Machine-learning estimates, not calculations

[ML-estimated hybrid DFT (HSE06)] β-Ga₂O₃, N_O-Nb_Ga complex (remark: shallow levels aren't counted): (3+/+) transition level above the valence band = 0.96 eV